Estimates from a network trained on simulations for materials that may not exist:

Calculations on a monoclinic Zn₃CdF₂N₆(101) slab in P2₁ with ML-r2SCAN+rVV10 yield an ionization potential (IP) of 5.3 eV. Calculations on the (102) surface of CsTaN2 in I-42d with ML-r²SCAN yield an ionization potential (IP) of 2.8 eV. With ML-r2SCAN+U+rVV10, we obtain for a triclinic CrPb₂CsBr₈(12̄1) slab in P1̄ an ionization potential (IP) of 6.5 eV. Calculations on the (010) surface of Cs2MgCl4 in Pbam with ML-r²SCAN yield an ionization potential (IP) of 6.2 eV. With ML-r²SCAN, we obtain for a monoclinic ZnP₄O₁₁(100) slab in C2/m an ionization potential (IP) of 8.4 eV. Calculations on a rhombohedral In₃SbO₆(112̄0) slab in R3̄ with ML-r²SCAN yield an ionization potential (IP) of 5.0 eV. With ML-r²SCAN, we obtain for the (20-1) surface of Sr2O2(O2) in C2/m an ionization potential (IP) of 4.8 eV. Calculations on a tetragonal PaCa₂P₃(101) slab in I4mm with ML-r²SCAN yield an ionization potential (IP) of 4.1 eV. Calculations on an orthorhombic Na₂O₂(110) slab in Immm with ML-r2SCAN+rVV10 yield an ionization potential (IP) of 3.1 eV. With ML-r²SCAN, we obtain for a monoclinic Ta₁₂AlGd₃S₃₆(010) slab in Cm an ionization potential (IP) of 5.8 eV. Calculations on a rhombohedral TiTaP₃O₁₂(101̄1) slab in R3̄ with ML-r²SCAN yield an ionization potential (IP) of 8.0 eV. With ML-r²SCAN, we obtain for the (10-1) surface of Li3Zn2SbO6 in C2/m an ionization potential (IP) of 5.8 eV. With ML-r2SCAN+rVV10, we obtain for a rhombohedral ordered Sr₀.₅Ca₀.₅Te(0001) slab in R3̄m an ionization potential (IP) of 3.9 eV. With ML-r2SCAN+rVV10, we obtain for a tetragonal ZnCu₂SiTe₄(101) slab in I4̄2m an ionization potential (IP) of 5.0 eV. With ML-r2SCAN+rVV10, we obtain for the (20-1) surface of K3NaNp2S6 in C2/m an ionization potential (IP) of 3.4 eV. Calculations on the (010) surface of Na3GeSe3 in P21/c with ML-r2SCAN+rVV10 yield an ionization potential (IP) of 4.5 eV.